Formula & Space group & System & Method & Result \\
\hline
Th(CO$_{3}$)F & P$\bar{6}$2c, No. 190 & - & ML-r2SCAN+U and HSE06 & total IR intensity 5316 km/mol \\
intermetallic Tb$_{4}$Ca$_{3}$In$_{2}$ & C2/m, No. 12 & - & ML-r2SCAN & single-crystal elastic constant C44 27.9 GPa \\
ordered Ta$_{0.5}$Nb$_{2.5}$Mn & P2$_{1}$/m, No. 11 & - & ML-r2SCAN & minimum plasma energy ħω_p 3.33 eV \\
magnesium strontium manganese oxide (Mg$_{14}$SrMnO$_{16}$) & Pmmm, No. 47 & at 300 kelvin & ML-r2SCAN+U & percentage contribution of four-phonon processes to the scattering of heat-carrying phonons 15.5 \\
Hf$_{11}$TeO$_{24}$ & P1, No. 1 & - & ML-r2SCAN+U & B/G ratio 2.08 \\
intermetallic ZnPt$_{4}$ & I4/m, No. 87 & - & ML-r2SCAN & B/G ratio 3.41 \\
La$_{6}$Pa$_{6}$Ag$_{3}$Bi$_{12}$P$_{8}$ & P4/nmm, No. 129 & - & ML-r2SCAN+rVV10 & 650 nm reflectance 49.3 % \\
Cd$_{12}$Ge$_{2}$Ir$_{5}$Rh$_{5}$ & P2/m, No. 10 & - & ML-r2SCAN & B/G ratio 2.94 \\